Estimated by a model fitted to DFT

## Pnma Pt3Ge2(001) on Pm-3m SrTiO3(100)
estimated r2SCAN+rVV10 results
remark: this method failed a lab check: work of separation
interfacial work of separation: 1.02 J m-2

## Pa-3 ZnSe2(110) on P-3m1 SnS2(0001)
estimated r2SCAN+rVV10 results
interfacial work of separation: 0.22 J m-2

## bcc Cr(100)/C15 YPt2(110)
estimated r2SCAN+rVV10 results
interfacial work of separation: 3.47 J m-2

## trigonal Ti3O(0001)/bcc W(110)
estimated r2SCAN+rVV10 results
interfacial work of separation: 5.94 J m-2

## tetragonal Ba2ZrO4(110)/tetragonal CdAs2(110)
estimated r2SCAN+rVV10 results
interfacial work of separation: 0.67 J m-2

## Pm-3m SrZrO3(110) on P4/nmm LaCuOSe(100)
estimated r2SCAN+rVV10 results
interfacial work of separation: 1.06 J m-2

## fcc Al(100)/rhombohedral SrCN2(01-12)
estimated r2SCAN+rVV10 results
remark: this method failed a lab check: work of separation
interfacial work of separation: 0.52 J m-2

## trigonal SrZn2As2(10-11)/PbFCl-type NdOCl(001)
estimated r2SCAN+rVV10 results
interfacial work of separation: 0.36 J m-2

## NaTl-type LiGa(100)/tetragonal CdZnTe2(112) [zincblende (110)]
estimated r2SCAN+rVV10 results
remark: this method failed a lab check: work of separation
interfacial work of separation: 0.85 J m-2

## P6/mmm ScB2(11-20) on Fm-3m RbF(100)
estimated r2SCAN+rVV10 results
remark: this method failed a lab check: work of separation
interfacial work of separation: 0.82 J m-2

## P63mc CdSe(10-10) on Fm-3m Li2Te(110)
estimated r2SCAN+rVV10 results
interfacial work of separation: 0.41 J m-2

## α-Pt2Si(112)/tetragonal MgSiAs2(110)
estimated r2SCAN+rVV10 results
remark: this method failed a lab check: work of separation
interfacial work of separation: 1.94 J m-2